ML-r2SCAN predicts that HfOS in R-3m has an average linear thermal expansion coefficient at 300 K of 8.6 10⁻⁶/K.
ML-r2SCAN, quasi-harmonic to first order predicts that ScRhPdCu in Pmmm has a r²SCAN orientation-averaged coefficient of linear thermal expansion at 300 K of 11.3 10⁻⁶/K.
ML-r2SCAN, quasi-harmonic to first order predicts that orthorhombic Li2 Mg30 O39 Zn8 in Pmm2 has a r²SCAN orientation-averaged coefficient of linear thermal expansion at 300 K of 10.3 10⁻⁶/K.
ML-r2SCAN predicts that Sn4Pd16C3 in Pnnm has an average linear thermal expansion coefficient at 300 K of 12.5 10⁻⁶/K.
ML-r2SCAN gives cubic Al1 Fe8 Hf1 Ir7 Sn8 Ti7 in F-43m an average linear thermal expansion coefficient at 300 K of 8.7 10⁻⁶/K.
ML-r2SCAN predicts that orthorhombic cadmium zirconate in Pnma has an average linear thermal expansion coefficient at 300 K of 7.5 10⁻⁶/K.
ML-r2SCAN gives orthorhombic Bi4 Sc7 Te5 in Pmm2 an average linear thermal expansion coefficient at 300 K of 12.5 10⁻⁶/K.
ML-r2SCAN, quasi-harmonic to first order gives cubic In1 O6 Y3 in Ia-3 a r²SCAN orientation-averaged coefficient of linear thermal expansion at 300 K of 6.8 10⁻⁶/K.
ML-r2SCAN gives Ba3LaCuAg2Rh6N6 in I-4m2 an average linear thermal expansion coefficient at 300 K of 9.2 10⁻⁶/K.
ML-r2SCAN, quasi-harmonic to first order gives CrPd2Si3 in Pmc21 a r²SCAN orientation-averaged coefficient of linear thermal expansion at 300 K of 10.2 10⁻⁶/K.
ML-r2SCAN, quasi-harmonic to first order gives monoclinic Be1 N3 P1 Zn1 in C2/c a r²SCAN orientation-averaged coefficient of linear thermal expansion at 300 K of 4.4 10⁻⁶/K.
ML-r2SCAN, quasi-harmonic to first order predicts that hexagonal N2 Re2 V1 in P6<sub>3</sub>/mmc has a r²SCAN orientation-averaged coefficient of linear thermal expansion at 300 K of 4.9 10⁻⁶/K.
ML-r2SCAN+rVV10 predicts that Na2(SH)(SeH) in Pmc21 has an average linear thermal expansion coefficient at 300 K of 32.5 10⁻⁶/K.
ML-r2SCAN+rVV10 gives AgCd2InS4 in I-42m an average linear thermal expansion coefficient at 300 K of 3.5 10⁻⁶/K.
ML-r2SCAN+rVV10, quasi-harmonic to first order gives monoclinic ordered YScTe<sub>1.5</sub>Se<sub>1.5</sub> in Pc a r²SCAN orientation-averaged coefficient of linear thermal expansion at 300 K of 11.1 10⁻⁶/K.
ML-r2SCAN predicts that LaZn3Ga3P4S6 in Pmm2 has an average linear thermal expansion coefficient at 300 K of 7.3 10⁻⁶/K.
ML-r2SCAN, quasi-harmonic to first order gives ZrPd6Bi in Fm-3m a r²SCAN orientation-averaged coefficient of linear thermal expansion at 300 K of 13.4 10⁻⁶/K.
ML-r2SCAN, quasi-harmonic to first order predicts that cubic Mg1 Mn2 Tl1 in Fm-3m has a r²SCAN orientation-averaged coefficient of linear thermal expansion at 300 K of 21.5 10⁻⁶/K.
ML-r2SCAN gives orthorhombic Al13 O9 in Pmc2<sub>1</sub> an average linear thermal expansion coefficient at 300 K of 7.2 10⁻⁶/K.
ML-r2SCAN gives tetragonal C2 Nb7 in I4/mmm an average linear thermal expansion coefficient at 300 K of 5.2 10⁻⁶/K.
ML-r2SCAN+rVV10, quasi-harmonic to first order predicts that hexagonal Ge3 Zr5 in P6<sub>3</sub>/mcm has a r²SCAN orientation-averaged coefficient of linear thermal expansion at 300 K of 7.7 10⁻⁶/K.
ML-r2SCAN, quasi-harmonic to first order predicts that cubic ordered Si<sub>0.75</sub>Sn<sub>0.25</sub> in Pm-3n has a r²SCAN orientation-averaged coefficient of linear thermal expansion at 300 K of 5.5 10⁻⁶/K.
ML-r2SCAN, quasi-harmonic to first order predicts that orthorhombic Co2 Fe1 Sb3 in Pmma has a r²SCAN orientation-averaged coefficient of linear thermal expansion at 300 K of 12.8 10⁻⁶/K.
ML-r2SCAN+rVV10, quasi-harmonic to first order gives Fr12Ca3YBi2Se6 in Pnma a r²SCAN orientation-averaged coefficient of linear thermal expansion at 300 K of 24.4 10⁻⁶/K.